Estimated by a model fitted to DFT

We ran ML-predicted HSE on the Be_i-La_Sn complex in rutile stannic oxide and found that its binding energy of the complex (> 0 is attractive) for La_Sn^{-1} + Be_i^{+2} -> (La_Sn–Be_i)^{+1} is 1.24 eV.
We ran ML-HSE on Hf on Ga's site next to Mo on Ga's site in zinc-blende GaAs (F-43m) and found that its binding energy of the complex (> 0 is attractive) for Hf_Ga^{+1} + Mo_Ga^{-1} -> (Hf_Ga–Mo_Ga)^{0} is 0.45 eV.
We ran estimated HSE on the Na_i-N_Si complex in elemental silicon and found that its binding energy of the complex (> 0 is attractive) for EF at midgap is 0.8 eV.
We ran estimated HSE on interstitial Be next to interstitial vanadium (V, which isn't a vacancy) in β-Ga2O3 (C2/m) and found that its binding energy of the complex (> 0 is attractive) for Be_i^{+2} + vanadium_i^{+3} -> (Be_i–vanadium_i)^{+5} is -1.42 eV.